| formula | functional | unrelaxed work of separation W_sep [J/m2] |
|---|---|---|
| 1L SnSe/Ni (111) interface | ML-r2SCAN+rVV10 | 1.7 |
| 1L ZrSe3/Pb (111) interface | ML-r2SCAN+rVV10 | 0.7 |